ML estimates (not calculations)

When Ta6Y3Ru (P21/m) is calculated with ML-r2SCAN meta-GGA, the estimated band gap is 0.0 eV.

We ran ML-r²SCAN+rVV10 on wolframite-type MgWO4(−111) covered by Ba(110) (remark: this method failed a lab check) and found that its work of separation is 1.6 J/m².